Machine-learning estimates, not calculations

surrogate r2SCAN+rVV10 predicts that YGe (111) (Cmcm) on a Re (0001) (P63/mmc) substrate has a work of separation of 3.12 J/m². surrogate r2SCAN+rVV10 predicts that Co2AlSi2 (11-20) (P-3m1) on a SrO (100) (Fm-3m) substrate (remark: this method failed a lab check: work of separation) has a work of separation of 0.98 J/m². surrogate r2SCAN+rVV10 predicts that Pt(001) on B-ended ScB2(11−21) (aluminium diboride structure) (remark: this method has passed no lab check, and failed one on pairs that react) has a work of separation of 5.11 J/m². surrogate r2SCAN+rVV10 gives Cu3Sn (100) (Pmmn) on a W2C (010) (Pbcn) substrate a work of separation of 3.43 J/m².